Machine-learning estimates, not calculations

According to ML-estimated r2SCAN+rVV10, hexagonal WN(10-10) covered by tetragonal ZrH2(101) has an interface separation energy of 2.6 J m⁻².

According to ML-estimated r2SCAN+rVV10, P63/mmc Ti2AlN(0001) on Fm-3m HfN(100) has an interface separation energy of 2.8 J m⁻².